About these data: all values are estimated by a machine-learned model of the named method and are neither calculated nor measured. Some random noise has been added.

Within the ML-HSE06 approximation, the neutral binding energy (referenced to the two isolated neutral defects, positive if pairing is favoured) for zinc-blende ZnTe with the H-on-Te substitution sitting right next to a single As atom replacing Te takes the value 0.44 eV.
The ML-HSE06 pair binding energy (neutral charge states, negative if unbound) for the Na-on-Al substitution with the S-on-N substitution as its nearest neighbour in AlN (P63mc) is 4.9 eV.
If you need the neutral complex binding energy for monolayer WS2 with the Bi-on-S substitution sitting right next to Zr occupying one W site, ML-HSE06 gives 0.73 eV.
This section concerns As occupying one O site and one Bi atom in place of a host Hf atom on neighbouring sites in monoclinic HfO2, whose neutral-pair binding energy in ML-HSE06 is 4.41 eV.
[ML-HSE06] The binding energy (cost of moving the two defects far apart, all species neutral) for an extra Fe atom between lattice sites and Bi substituting for O in adjacent positions in the fluorite CeO2 lattice is 2.22 eV.
We consider a pair of adjacent defects in MgO (Fm-3m) comprising a single Cl interstitial and an interstitial Pt atom, for which the ML-HSE06 pair binding strength (energy by which the neutral pair lies below its separate neutral constituents) is 4.8 eV.
ML-HSE06 | the nearest-neighbour configuration of vanadium at an interstitial site and B on the Sn sublattice in SnO (remark: all defects neutral) | defect-pair binding energy | -0.41 eV
The entry for the Nb-on-Ti substitution adjacent to interstitial Zn in SrTiO3 (I4/mcm) (remark: all defects neutral) records the ML-HSE06 binding energy as 0.44 eV.
We consider Mo occupying one Cu site directly beside a vacancy on the O sublattice in Cu2O, for which the ML-HSE06 association energy (energy released on pairing, with all species neutral) is 0.6 eV.
Question: For litharge-type SnO with Sb occupying one O site sitting right next to Bi substituting for O (remark: all defects neutral), what is the defect-pair binding energy in ML-HSE06? Answer: 1.01 eV.
The binding energy (drop in energy from two distant neutral defects to one neutral pair) obtained with ML-HSE06 for the N-on-O substitution in the first coordination shell of the Fe_Sn substitutional defect in SnO (P4/nmm) is about 0.6 eV.
With the ML-HSE06 functional, the binding energy (separated minus paired, all defects neutral) for one Ge atom in place of a host Mo atom immediately neighbouring Bi substituting for S in bulk 2H-MoS2 works out to 0.7 eV.
The pairing energy (isolated neutral defects minus neutral pair, positive if bound) that ML-HSE06 assigns to a pair of adjacent defects in Ga2O3 (C2/m) comprising one S atom in an interstitial position and interstitial Cu is 2.0 eV.
The table lists the ML-HSE06 neutral-pair binding energy for the centre in AlAs resulting from the capture of the B interstitial by the V_As defect as 4.54 eV.
System: a single C interstitial paired with a single P atom replacing O at nearest-neighbour distance in β-Ga2O3; functional: ML-HSE06; pairing energy (isolated neutral defects minus neutral pair, positive if bound): 1.28 eV.
ML-HSE06 neutral-state binding energy for Sn at a site normally held by Cd paired with the vanadium-on-Cd substitution at nearest-neighbour distance in CdTe (F-43m): 0.9 eV.
